Predictions of a model fitted to DFT for possibly hypothetical materials (not first-principles results)

[ML-r2SCAN+rVV10] monoclinic GeCl4 (germanium tetrachloride) in P21/c, no. 14: CBM effective mass = 0.99 m_0
[ML-r2SCAN+rVV10] tetragonal K2Sc2As2O in I4/mmm, no. 139: CBM effective mass = 0.34 m_0
[ML-r²SCAN] monoclinic Li3Zn2NbO6 in C2/m, no. 12: CBM effective mass = 1.30 m_0
[ML-r²SCAN] monoclinic Sr2ZnMoO6 in P21/c, no. 14: CBM effective mass = 2.22 m_0
[ML-r2SCAN+rVV10] triclinic S11H7ClBeN3O in P-1, no. 2: CBM effective mass = 6.4 m_0
[ML-r²SCAN] triclinic Bi3TaO7 in P-1, no. 2: CBM effective mass = 1.23 m_0
[ML-r2SCAN+rVV10, without spin-orbit coupling, over all directions] triclinic LiGaW2O8 in P-1, no. 2: CBM effective mass = 5.1 m_0
[ML-r²SCAN] orthorhombic HfZrZn2Se3O3 in Fmm2, no. 42: CBM effective mass = 0.65 m_0
[ML-r2SCAN+rVV10] monoclinic Si12H22F3OP in Cc, no. 9: CBM effective mass = 2.48 m_0
[ML-r2SCAN+rVV10] monoclinic TbLuBr3 in C2/m, no. 12: CBM effective mass = 1.45 m_0
[ML-r2SCAN+rVV10] C15H13KN2OS2 in P-1: CBM effective mass = 6.1 m_0
[ML-r²SCAN] orthorhombic BaSeO4 (barium selenate) in Cmmm, no. 65: CBM effective mass = 0.57 m_0
[ML-r2SCAN+rVV10] orthorhombic ordered BaSe0.75S0.25 in Cmmm, no. 65: CBM effective mass = 0.43 m_0
[ML-r2SCAN+rVV10] triclinic MoRhSeO8 in P1, no. 1: CBM effective mass = 4.7 m_0
[ML-r2SCAN+U] monoclinic ErCo3Bi4Pd2O13 in Cc, no. 9: CBM effective mass = 1.14 m_0
[ML-r2SCAN+rVV10] monoclinic Bi2GaTiVO9 in Cm, no. 8: CBM effective mass = 1.82 m_0